A fitted model's guesses (not simulated directly)

[ML-r2SCAN] Pd4Al3Ge(2-1-13) surface (R3, No. 146): surface energy = 1.40 J m⁻²
[ML-r2SCAN] Cu2Pd(1 1 0) surface (Immm, No. 71): surface energy = 1.60 J m⁻²
[ML-r2SCAN] Tl4O(CO3) (P-1), (012) surface: surface energy = 0.14 J m⁻²
[ML-r2SCAN] ZrSnO3(11-20) surface (R-3c, No. 167): surface energy = 0.57 J m⁻²
[ML-r2SCAN] HfNb2C3 (P-3m1), (11-20) surface: surface energy = 2.19 J m⁻²
[ML-r2SCAN] LuYO3(11-20) surface (P3m1, No. 156): surface energy = 1.26 J m⁻²
[ML-r2SCAN] Ca2Sc4PbS5(1 1 -2) surface (P2/m, No. 10): surface energy = 0.51 J m⁻²
[ML-r2SCAN] Fe8Mo9InB36 (R-3m), (01-12) surface: surface energy = 2.49 J m⁻²
[ML-RPBE] tungsten digermanide(2 0 1) surface (Pnma, No. 62): surface energy = 1.50 J m⁻²
[ML-r2SCAN+rVV10] Nb4Cr10P7N(1 1 0) surface (F-43m, No. 216): surface energy = 2.16 J m⁻²
[ML-PBEsol] Mg3B4O(0001) surface (P-3m1, No. 164): surface energy = 1.44 J m⁻²
[ML-r2SCAN] IrZnIn2(10-10) surface (P63/mmc, No. 194): surface energy = 0.95 J m⁻²
[ML-r2SCAN+rVV10] NiHfS2(0001) surface (P3m1, No. 156): surface energy = 0.72 J m⁻²
[ML-r2SCAN] GeHg2F6(01-11) surface (P321, No. 150): surface energy = 0.20 J m⁻²
[ML-r2SCAN] CaIn2Si7Pd12W7 (P1), (001) surface: surface energy = 1.23 J m⁻²
[ML-r2SCAN] Ca4InGa7As8 (R3), (0001) surface: surface energy = 0.64 J m⁻²